Surrogate-model predictions

An O–Be defect pair (O_i–Be_Hf) in monoclinic HfO2 (P21/c) was studied in estimated HSE06 hybrid DFT (remark: shallow levels aren't counted), where its double acceptor level (−/2−) above Ev equals 1.97 eV. A Ti–Sr defect pair (Ti_Si–Sr_Si) in 4H-SiC was studied in ML-estimated HSE06 hybrid DFT, where its pairing energy for Sr_Si^+ + Ti_Si^0 → (Sr_Si–Ti_Si)^+ (isolated defects minus complex) equals 0.22 eV.